Learned estimates of DFT results:

When ThPtGa [P-62m] is calculated with ML-r2SCAN meta-GGA, the electrical resistivity at 300 K is 39.7 μΩ cm. When orthorhombic Cu₂SiSrZn₂ [Cmmm, No. 65] is calculated with ML-r2SCAN meta-GGA, the electrical resistivity at 300 K is 15.7 μΩ cm. We ran ML-r2SCAN meta-GGA on YAlSe [P4/nmm] and found that its electrical resistivity at 300 K is 39.9 μΩ cm. When orthorhombic BaMg₁₂Sr₂ [Cmmm, No. 65] is calculated with ML-r2SCAN meta-GGA, the electrical resistivity at 300 K is 29.9 μΩ cm. We ran ML-r2SCAN meta-GGA on hexagonal B₄CaMo [P6/mmm, No. 191] and found that its electrical resistivity at 300 K is 18.8 μΩ cm. We ran ML-r2SCAN meta-GGA on orthorhombic Ag₄Ge₄La₃Mg₃Sr₄Zn₂ [Immm, No. 71] and found that its electrical resistivity at 300 K is 97 μΩ cm. We ran ML-GGA-PBEsol on tetragonal CMgScY₂ [P4/mmm, No. 123] and found that its electrical resistivity at 300 K is 66 μΩ cm. When ZrFe2Si2 [I4/mmm] is calculated with ML-r2SCAN meta-GGA, the electrical resistivity at 300 K is 19.9 μΩ cm. When PtAuSn6 [C2/m] is calculated with ML-r2SCAN meta-GGA, the electrical resistivity at 300 K is 36.8 μΩ cm. We ran ML-r2SCAN meta-GGA on orthorhombic OSi₁₀Sr₁₀ [Immm, No. 71] and found that its electrical resistivity at 300 K is 263 μΩ cm. When tetragonal Nb₄Ta₄W [I4/mmm, No. 139] is calculated with ML-r2SCAN meta-GGA, the electrical resistivity at 300 K is 18.8 μΩ cm. When orthorhombic GaMgNi₂ [Cmcm, No. 63] is calculated with ML-r2SCAN meta-GGA, the electrical resistivity at 300 K is 8.2 μΩ cm. We ran ML-r2SCAN meta-GGA on tetragonal FeMn₅Ti [P4/mmm, No. 123] and found that its electrical resistivity at 300 K is 40.4 μΩ cm. We ran ML-r2SCAN meta-GGA on Au3SnSi4 [P21/m] and found that its electrical resistivity at 300 K is 33.1 μΩ cm. We ran ML-GGA-PBEsol on orthorhombic Pt₃Rh₄ [Immm, No. 71] and found that its electrical resistivity at 300 K is 9.3 μΩ cm. When monoclinic As₂Hf₃Y [Pm, No. 6] is calculated with ML-r2SCAN meta-GGA, the electrical resistivity at 300 K is 52 μΩ cm. We ran ML-GGA-PBEsol on orthorhombic Au₂Pt [Immm, No. 71] and found that its electrical resistivity at 300 K is 4.40 μΩ cm. When monoclinic IrRu₅V₆ [P2/m, No. 10] is calculated with ML-r2SCAN meta-GGA, the electrical resistivity at 300 K is 56 μΩ cm. We ran ML-r2SCAN meta-GGA on YCuSb2 [I4/mmm] and found that its electrical resistivity at 300 K is 22.9 μΩ cm. When orthorhombic Rh₃Sc₄Te [Cmmm, No. 65] is calculated with ML-r2SCAN meta-GGA, the electrical resistivity at 300 K is 22.4 μΩ cm. When monoclinic Hf₅Ti₆ [C2/m, No. 12] is calculated with ML-GGA-PBEsol, the electrical resistivity at 300 K is 126 μΩ cm. We ran ML-r2SCAN meta-GGA on Sr8InNi3Ge11 [Fmmm] and found that its electrical resistivity at 300 K is 76 μΩ cm. We ran ML-r2SCAN meta-GGA on cubic CDy₃Ga [Pm-3m, No. 221] and found that its electrical resistivity at 300 K is 81 μΩ cm. When Sc3Ga4Co2Sn6 [P4/mmm] is calculated with ML-r2SCAN meta-GGA, the electrical resistivity at 300 K is 33.4 μΩ cm. When orthorhombic AuCu₉Y₂ [Pmmm, No. 47] is calculated with ML-GGA-PBEsol, the electrical resistivity at 300 K is 13.8 μΩ cm. We ran ML-r2SCAN meta-GGA on NdFeC2 [Amm2] and found that its electrical resistivity at 300 K is 92 μΩ cm. We ran ML-r2SCAN meta-GGA on Sc8S [P-62m] and found that its electrical resistivity at 300 K is 108 μΩ cm. When monoclinic La₄N₃Os₃Ti₂ [C2/m, No. 12] is calculated with ML-r2SCAN meta-GGA, the electrical resistivity at 300 K is 80 μΩ cm. When monoclinic La₂S₄Y₃ [C2/m, No. 12] is calculated with ML-r2SCAN meta-GGA, the electrical resistivity at 300 K is 63 μΩ cm. When orthorhombic AgInLi₂Nd [Pmmn, No. 59] is calculated with ML-r2SCAN meta-GGA, the electrical resistivity at 300 K is 43.6 μΩ cm. We ran ML-r2SCAN meta-GGA on cubic Be₄₈Co₉In₁₂Nb₂Re [P-43m, No. 215] and found that its electrical resistivity at 300 K is 41.9 μΩ cm. When tetragonal Hf₃Ti₁₈Zn₅Zr₁₀ [P4/mmm, No. 123] is calculated with ML-r2SCAN meta-GGA, the electrical resistivity at 300 K is 137 μΩ cm.